Approximate values from a learned model for real and hypothetical materials

[ML-r2SCAN with HSE06's shift] amorphous Si94Al6 oxide (remark: a learned potential made the glass; this method failed a lab check): estimated Tauc optical gap = 7.7 eV
[ML-r2SCAN] crystalline TaMoN₂/a-HfSiO₄ gate stack, interfacial oxygen 7 nm⁻² (remark: a learned potential made the glass; this method failed a lab check): effective metal work function = 5.6 eV